# A fitted model's guesses for materials that may not exist (not simulated directly)

With an ML model of a dielectric-dependent hybrid+SOC, we obtain for a lanthanum scandate/Na0.5K0.5SbO3 heterostructure, coherently strained to (001)-oriented Ba0.5Pb0.5HfO3 (remark: this method failed a lab check) a hole barrier from the first layer into the second of 0.21 eV.

With an ML model of a dielectric-dependent hybrid+SOC, we obtain for β-In0.25Ga1.75O3/β-Al0.25In0.5Ga1.25O3 on β-In0.5Ga1.5O3(001) (remark: this method failed a lab check) a hole barrier from the first layer into the second of -0.10 eV.